Estimated by a model fitted to DFT

Formula, Space group, Case, Method, Result
α-Al2O3, -, beryllium-lanthanum pair (BeAl–LaAl), surrogate HSE06, binding energy (positive if they attract) (Be_Al(0) + La_Al(0) → Be_Al–La_Al(0)) 0.95 eV
AlN, -, hafnium-nickel pair (Hf_Al–Ni_i), surrogate HSE06, binding energy (positive if they attract) (between neutral defects) 0.77 eV
α-quartz SiO2, -, magnesium-zinc pair (MgSi–ZnSi), ML-predicted HSE06, binding energy (positive if they attract) (Mg_Si(-2) + Zn_Si(-2) → Mg_Si–Zn_Si(-4)) -2.71 eV
beta-Ga2O3, C2/m, Li on Ga's site next to Nb on Ga's site, ML-predicted HSE06, binding energy (positive if they attract) (Fermi level at the host's own trapped hole's level) -0.17 eV
GaN, -, arsenic-yttrium pair (AsGa–YGa), ML-HSE06, binding energy (positive if they attract) (between neutral defects) 0.34 eV
A-type La2O3, -, gallium-fluorine pair (Ga_La–F_i), ML-HSE06, binding energy (positive if they attract) (Ga_La(0) + F_i(-1) → Ga_La–F_i(-1)) 0.39 eV
4H-SiC, -, palladium-tin pair (PdC–SnSi), ML-HSE06, binding energy (positive if they attract) (Pd_C(-1) + Sn_Si(0) → Pd_C–Sn_Si(-1)) 0.17 eV